# Output of a DFT surrogate for known or invented materials (not first-principles results)

Zn2InCr3S8 (R-3m)
functional: ML-r2SCAN
remark: without LO-TO splitting
highest zone-center phonon frequency: 384 cm-1

tetragonal PbTiO₃(100)/hexagonal Si₃N₄(101̄0) interface
functional: ML-r²SCAN+rVV10
remark: this method failed a lab check
work of separation: 2.51 J/m²

Ca5Ni6Ge6 (Im-3m)
functional: ML-r2SCAN
bulk modulus: 84 GPa

SiO₂(100) (I4̄2d)/MgSb₂O₆(001) interface
functional: ML-r²SCAN+rVV10
remark: this method failed a lab check
work of separation: 2.70 J/m²

HgCdSe (Hg fraction 0.5)/AlSb heterojunction, pseudomorphic on InP(001)
functional: ML-HSE06+SOC
remark: this method failed a lab check
electron barrier from the first layer into the second: 1.40 eV

cubic Sm₃PC (Pm3̄m)
functional: ML-r2SCAN
phonon-limited resistivity at 300 K: 61 μΩ cm

amorphous SiO2/HfO2 with an oxide layer of 75% Sc and 25% Yb
functional: ML-r2SCAN
remark: a learned potential made the glass; this method failed a lab check; the HfO2 is largely crystalline
threshold shift: -0.136 V

orthorhombic In₂Be₂S₅ (Ima2)
functional: ML-HSE06 with spin-orbit coupling where it matters, over all directions
mean electron effective mass: 0.32 m_e

Na2CoSe2 (Ibam), neutral Se vacancy, Se-rich
functional: ML-r²SCAN+rVV10
formation energy: 3.48 eV

amorphous Sn₀.₈N₀.₂O₂.₁/GaN interface
functional: ML-r²SCAN with hybrid band edges
remark: a learned potential made the glass; this method failed a lab check
electron barrier: -0.85 eV

orthorhombic Ni₄NdSi (Cmmm)
functional: ML-r²SCAN, quasi-harmonic to first order
mean linear thermal expansion at 300 K by r2SCAN: 10.9 10⁻⁶/K

amorphous SiO₂–HfO₂ dielectric stack incorporating an interlayer of strontium oxide
functional: ML-r2SCAN
remark: a learned potential made the glass; this method failed a lab check; the HfO2 is largely crystalline
threshold shift: -1.148 V

trigonal Sn₄CoVTi₈Y (P3)
functional: ML-PBEsol
predicted band gap: 0.00 eV

rhombohedral SnSr₃Br₈ (R3̄m)
functional: ML-r²SCAN+rVV10
mean electron effective mass: 0.69 m_e

BaSnO₃(100) deposited on AgCl(100)
functional: ML-r²SCAN+rVV10 with HSE06 band edges
valence offset (film less substrate): -1.24 eV

monolayer α-In2Se3 (tetrahedral In down) on Ru(10-11)
functional: ML-r²SCAN+rVV10
unrelaxed work of separation: 4.20 J/m²

rhombohedral MgGa₂CuS₅ (R3m)
functional: ML-r²SCAN+rVV10
formation energy: -0.84 eV/atom

CaSnO3/LaScO3 on SrTiO3(001)
functional: an ML model of a dielectric-dependent hybrid+SOC
remark: this method failed a lab check
hole barrier from the first layer into the second: -0.92 eV

orthorhombic TiSrN₂(100) slab (Cmcm)
functional: ML-r²SCAN+rVV10
ionization energy: 3.38 eV

orthorhombic Fe₂S (Pbam)
functional: ML-r²SCAN+rVV10
formation energy: -0.19 eV/atom

Zr5B6 (Cmmm)
functional: ML-r2SCAN
phonon-limited resistivity at 300 K: 21.6 μΩ cm

tetragonal Pb₆Rh₄Mn(101̄) slab (I4̄2m)
functional: ML-r2SCAN
surface energy: 0.87 J/m2

orthorhombic CdSr₂P₂ (Cmc2₁), Y_Cd center
functional: ML-HSE06
remark: further charges may be stable
transition level above valence band (+1/0): 1.60 eV

SnF₃(100) deposited on Ba₂CaWO₆(110)
functional: ML-r²SCAN+rVV10 with HSE06 band edges
valence offset (film less substrate): 0.49 eV